Surrogate-model predictions

film of face-centered cubic Al(100) on tetragonal TlInSe2(100)
functional: ML-r²SCAN+rVV10
remark: this method failed a lab check: work of separation
ideal work of separation (W_sep): 0.45 J m-2

film of cubic TaIr3(100) on oP10-CrB4(101)
functional: ML-r²SCAN+rVV10
ideal work of separation (W_sep): 5.46 J m-2

P6/mmm LaGa2(10-11) on Imm2 Cu2SnTe3(010)
functional: ML-r²SCAN+rVV10
ideal work of separation (W_sep): 1.35 J m-2

film of cubic BaZrO3(100) on orthorhombic Nd2S3(101)
functional: ML-r²SCAN+rVV10
ideal work of separation (W_sep): 1.31 J m-2

Fm-3m NaI(100) on Fm-3m RbCl(100)
functional: ML-r²SCAN+rVV10
ideal work of separation (W_sep): 0.33 J m-2

film of hexagonal CdSe(10-10) on orthorhombic MgB4(100)
functional: ML-r²SCAN+rVV10
ideal work of separation (W_sep): 0.87 J m-2

film of tetragonal MnPd(101) on tetragonal Mo2B(001)
functional: ML-r²SCAN+rVV10
ideal work of separation (W_sep): 4.04 J m-2

P21/m HfSe3(001) on I-42d ZnGeP2(110)
functional: ML-r²SCAN+rVV10
ideal work of separation (W_sep): 0.38 J m-2

P42/nmc HfO2(001) on Cmc21 Rb2Se3(010)
functional: ML-r²SCAN+rVV10
ideal work of separation (W_sep): 0.49 J m-2

film of hexagonal InGaO3(0001) on distorted antiperovskite Ca3AsN(110)
functional: ML-r²SCAN+rVV10
ideal work of separation (W_sep): 1.83 J m-2

film of B35 CoSn(10-10) on TiSi2(111) (Fddd)
functional: ML-r²SCAN+rVV10
ideal work of separation (W_sep): 2.78 J m-2

I4/mmm WSi2(001) on Pm-3m ScAl3(100)
functional: ML-r²SCAN+rVV10
ideal work of separation (W_sep): 2.83 J m-2

film of cuprite Cu2O(111) on cubic CaSe(100)
functional: ML-r²SCAN+rVV10
ideal work of separation (W_sep): 1.06 J m-2

film of hexagonal BaAgP(0001) on cubic Mg2Si(111)
functional: ML-r²SCAN+rVV10
ideal work of separation (W_sep): 0.84 J m-2

film of D019 Ti3Al(0001) on cubic Ar(111)
functional: ML-r²SCAN+rVV10
remark: this method failed a lab check: work of separation
ideal work of separation (W_sep): 0.12 J m-2

film of trigonal Ti2O(0001) on hexagonal NbN(10-10)
functional: ML-r²SCAN+rVV10
ideal work of separation (W_sep): 5.03 J m-2

film of trigonal Ti3O(0001) on rhombohedral MnTiO3(0001)
functional: ML-r²SCAN+rVV10
remark: this method failed a lab check: work of separation
ideal work of separation (W_sep): 3.63 J m-2

film of face-centered cubic Pd(100) on orthorhombic GeAsSe(001)
functional: ML-r²SCAN+rVV10
remark: this method failed a lab check: work of separation
ideal work of separation (W_sep): 1.79 J m-2

Pm-3m YbPd(111) on P-3m1 TiSe2(0001)
functional: ML-r²SCAN+rVV10
ideal work of separation (W_sep): 1.62 J m-2

Fm-3m Fe3Si(110) on Cmce Ga(001)
functional: ML-r²SCAN+rVV10
ideal work of separation (W_sep): 2.49 J m-2

Cc Cu2GeS3(010) on P3121 Te(10-10)
functional: ML-r²SCAN+rVV10
ideal work of separation (W_sep): 0.32 J m-2

P42/mnm CoGa3(001) on F-43m YNiSb(100)
functional: ML-r²SCAN+rVV10
remark: this method failed a lab check: work of separation
ideal work of separation (W_sep): 2.31 J m-2

film of MgCu2-type ScNi2(100) on rhombohedral LiPb(11-20)
functional: ML-r²SCAN+rVV10
ideal work of separation (W_sep): 1.92 J m-2

I-42m Cu2CdSnS4(001) on Cmcm Sr3Sn2O7(100)
functional: ML-r²SCAN+rVV10
ideal work of separation (W_sep): 0.72 J m-2